ML-r2SCAN with HSE06 band edges gives a vacant barium site in orthorhombic barium gallium oxide (Ba₂Ga₆O₁₁) (No. 58) (growth conditions most conducive to defect formation) (remark: further charges may be stable) an E_form (E_F at midgap) of 1.91 eV. ML-r2SCAN predicts that tetragonal La₄Ru₃Ir intermetallic (No. 139) has a shear modulus G of 27.9 GPa.